Estimated by a model fitted to DFT

The nearest-neighbour pair of Ga on the Be sublattice and the Zr_Be substitutional defect in wurtzite BeO (space group P63mc) was studied in ML-predicted HSE06, where its Fermi-level-dependent binding energy at mid-gap equals -1.37 eV.
Cd on Sn's site next to Ta on Sn's site in rutile SnO2 was studied in estimated HSE06, where its complex binding energy with E_F at the valence band's top equals 0.11 eV.
Within surrogate HSE06, one Li atom in an interstitial position and a single O vacancy on neighbouring sites in orthorhombic Si2N2O is found to have an energy gain upon v_O(0) + Li_i(+1) → v_O–Li_i(+1) of 0.49 eV.
Ga occupying one Ge site immediately neighbouring the Cr_i defect in germanium was studied in estimated HSE06, where its binding energy associated with Ga_Ge(-1) + Cr_i(+1) → Ga_Ge–Cr_i(0) equals 0.51 eV.
An aluminum atom occupying a zinc lattice site next to vanadium at an interstitial site in ZnO (zinc oxide) was studied in ML-estimated DFT-HSE06, where its E_bind ((Al_Zn–vanadium_i) (q = +3) from Al_Zn (q = +1) + vanadium_i (q = +2), positive = bound) equals -1.13 eV.
Within estimated HSE06, a beryllium atom occupying a silicon site next to lithium on the silicon site in 4H-SiC is found to have a binding energy (positive if they attract) (Be_Si(-1) + Li_Si(0) → Be_Si–Li_Si(-1)) of 0.63 eV.
The nearest-neighbour configuration of substitutional Li on the Ga site and one Ta atom in place of a host Ga atom in β-Ga2O3 (space group C2/m) was studied in ML-estimated HSE06, where its binding energy (positive if they attract) (Fermi level at the host's own trapped hole's level) equals -0.24 eV.
Within estimated HSE06, a complex of Mn at a Ga site and a Zn_Ga substitution in wurtzite GaN is found to have a reaction energy gain for Mn_Ga(0) + Zn_Ga(-1) → Mn_Ga–Zn_Ga(-1) of 0.2 eV.
La on Al's site next to Zr on Al's site in wurtzite AlN (space group P63mc) was studied in estimated HSE06, where its binding energy (positive if they attract) (Fermi level at the conduction band's bottom) equals 0.51 eV.
Ba at a Zr site next to La in place of one Zr atom in HfZrO4 (space group Pc) (an ordered alloy) was studied in ML-HSE06, where its energy gain upon Ba_Zr(-2) + La_Zr(-1) → Ba_Zr–La_Zr(-3) equals -0.16 eV.
Within ML-predicted HSE06, a complex of Ag on the Zn sublattice and an interstitial F atom at nearest-neighbour separation in InGaZnO4 (space group P2/m) (an ordered alloy) is found to have a charge-neutral pair binding energy of 0.76 eV.
The 1NN complex of the K-on-Si substitution with S occupying one O site in α-quartz SiO2 was studied in ML-HSE06, where its binding energy (positive if they attract) (between neutral defects) equals 4.31 eV.
The nearest-neighbour configuration of one B atom in place of a host Si atom and As occupying one Si site in diamond cubic Si (space group Fd-3m) was studied in estimated HSE06, where its binding energy (positive if they attract) (Fermi level at the conduction band's bottom) equals 0.37 eV.
Within ML-predicted HSE06, the first-neighbour pair formed by C occupying one Si site and the Na interstitial in zinc-blende SiGe (space group F-43m) (an ordered alloy) is found to have a neutral binding energy of -0.04 eV.
The Cl_S-In_W complex in bulk 2H-WS2 was studied in surrogate HSE06, where its binding energy in the neutral charge state equals 2.09 eV.
Be on Ca's site next to C on F's site in fluorite CaF2 was studied in ML-HSE06, where its neutral complex dissociation energy equals 1.87 eV.